crystal & symmetry & case & method & remark & result \\
\hline
ZrSnTeO$_6$ & P4$_2$nm, tetragonal & - & ML-r²SCAN+U & - & bulk modulus 166 GPa \\
BiAsO$_4$ (bismuth orthoarsenate) & P2$_1$/m, monoclinic & - & ML-r²SCAN and r²SCAN+rVV10 & - & high-frequency dielectric constant 4.19 \\
N$_3$AsS$_6$ & Cm, monoclinic & - & ML-r²SCAN+D4 & - & modulus of rigidity 5.6 GPa \\
SrLaGa$_3$Ir & P$\bar{6}$m2, hexagonal & - & ML-r2SCAN & - & formation enthalpy -0.67 eV per atom \\
Cr$_2$CoB$_2$ & P4/mbm, tetragonal & (2 0 1) surface & an ML model of the study of adsorption in HSE06 (starting from r²SCAN's structures) & - & HSE06 adsorption energy of N -1.17 eV \\
TiGa$_3$ & Pm$\bar{3}$m, cubic & (3 1 0) surface & ML-r2SCAN & - & work function Φ 4.25 eV \\
melt-quenched amorphous (SiO$_2$)$_{0.65}$(GeO$_2$)$_{0.23}$(ZrO$_2$)$_{0.12}$ & - & - & ML-r2SCAN & a learned potential made the glass & static dielectric constant ε$_0$ 5.11 \\
C$_9$H$_{11}$ClN$_6$O$_2$ & P2$_1$, monoclinic & - & ML-r²SCAN+rVV10 & - & modulus of rigidity 6.0 GPa \\
LiGeS$_2$ & P$\bar{1}$, triclinic & - & ML-r2SCAN & - & modulus of rigidity 15.2 GPa \\
melt-quenched amorphous Sb$_{23}$Se$_{13}$S$_{64}$ (at.%) & - & - & ML-r²SCAN with HSE06's shift & a learned potential made the glass; this method failed a lab check & predicted E$_{Tauc}$ 1.63 eV \\
Li$_5$AlGe$_2$O$_8$ & Pc, monoclinic & - & ML-r²SCAN+rVV10 & - & modulus of rigidity 45.9 GPa \\
NiAl(110) (Pm$\bar{3}$m) on a CdTe(100) (F$\bar{4}$3m) substrate & - & - & ML-r²SCAN+rVV10 & this method failed a lab check & work of interfacial separation 1.06 J/m2 \\